Properties predicted by machine learning for materials that may not exist:

Crystal & Symmetry & Case & Theory & Remark & (0/−) defect level above the top of the valence band [eV] \\
\hline
ordered In0.5Sc0.5N & I-42d & point defect Zn_{In} & ML-HSE & further charges may be stable & 0.40 \\